Compound & Method & Remark & Static dielectric constant \\
\hline
amorphous Mg66Hf34 oxide & ML-r2SCAN & a learned potential made the glass & 14.1 \\
a-Bi$_{31.9}$Ta$_{4.2}$Si$_{1.9}$O$_{62}$ & ML-r2SCAN & a learned potential made the glass & 26.5 \\
amorphous germanium-arsenic-selenium (26 at.% Ge, 52 at.% As and 22 at.% Se) & ML-r2SCAN & a learned potential made the glass & 16.2 \\
a-Si$_{31.4}$Sr$_{1.4}$Ge$_1$O$_{66.2}$ & ML-r2SCAN & a learned potential made the glass & 4.28 \\
amorphous HfO2–Al2O3–SiO2–Nb2O5 (40.5 mol% HfO2, 19 mol% Al2O3, 28.8 mol% SiO2, 11.8 mol% Nb2O5) & ML-r2SCAN & a learned potential made the glass & 11.8 \\
a-In$_{27.8}$Mg$_{11.6}$Ta$_{2.1}$O$_{58.5}$ & ML-r2SCAN & a learned potential made the glass & 15.4 \\
a-Al$_{24.2}$Bi$_{10.2}$Hf$_{4.7}$O$_{60.9}$ & ML-r2SCAN & a learned potential made the glass & 14.4 \\
a-Ta$_{15.3}$Ga$_{7.5}$In$_{6.4}$Al$_{4.7}$O$_{66.1}$ & ML-r2SCAN & a learned potential made the glass & 14.5 \\
a-Ti$_{27.1}$Ta$_3$Hf$_{1.7}$La$_{1.3}$O$_{66.9}$ & ML-r2SCAN & a learned potential made the glass & 29.8 \\
a-Hf$_{17.9}$La$_{10.5}$Zr$_{6.7}$O$_{64.9}$ & ML-r2SCAN & a learned potential made the glass & 21.9 \\
a-Hf$_{25}$Y$_{11.9}$Al$_{4.1}$O$_{29.5}$N$_{29.5}$ & ML-r2SCAN & a learned potential made the glass & 21.9 \\
amorphous La39Ga31Au15Al15 oxide & ML-r2SCAN & a learned potential made the glass & 17.1 \\
a-Hf$_{15.5}$Si$_{12.1}$Al$_{6.9}$O$_{65.5}$ & ML-r2SCAN & a learned potential made the glass & 10.2 \\
amorphous Ga35Y31Ti24Sn10 oxide & ML-r2SCAN & a learned potential made the glass & 17.4 \\
a-Ta$_{25.4}$W$_{1.7}$Si$_{1.4}$O$_{71.5}$ & ML-r2SCAN & a learned potential made the glass & 17.5 \\
a-Al$_{22.7}$B$_{21.8}$O$_{33.3}$N$_{22.2}$ & ML-r2SCAN & a learned potential made the glass & 7.21 \\
a-Al$_{13.8}$Si$_{13.1}$B$_{10.5}$O$_{62.6}$ & ML-r2SCAN & a learned potential made the glass & 4.87 \\
a-Hf$_{24.6}$Lu$_{10.5}$O$_{64.9}$ & ML-r2SCAN & a learned potential made the glass & 17.8 \\
a-Si$_{16.9}$Mg$_{12.4}$Ti$_{8.2}$O$_{62.5}$ & ML-r2SCAN & a learned potential made the glass & 8.9 \\
a-Zr$_{19.2}$Al$_{17}$O$_{63.8}$ & ML-r2SCAN & a learned potential made the glass & 16.8 \\
a-La$_{17.1}$Ca$_{10.6}$Ta$_{10.3}$O$_{62}$ & ML-r2SCAN & a learned potential made the glass & 20.3 \\
a-In$_{21.2}$Zn$_{8.4}$Ga$_6$Ta$_{4.4}$O$_{60.1}$ & ML-r2SCAN & a learned potential made the glass & 16.1 \\
a-Ge$_{18.9}$Si$_{15.5}$O$_{59}$N$_{6.6}$ & ML-r2SCAN & a learned potential made the glass & 5.40 \\
amorphous Y51Hf27Si22 oxide & ML-r2SCAN & a learned potential made the glass & 15.3 \\